## orthorhombic AlTl2Cl5 [Cmcm]
ML-HSE06 hybrid DFT results
refraction index: 1.81

## rhombohedral Pd2CsS3 [R-3m]
ML-r²SCAN, of the electrons alone, at long wavelengths results
refraction index: 2.86

## cubic Zn2Si3O8 [P4332]
ML-r2SCAN meta-GGA results
refraction index: 1.76

## monoclinic RuLaSr2O6 [C2/m]
ML-r²SCAN and HSE06 results
refraction index: 2.18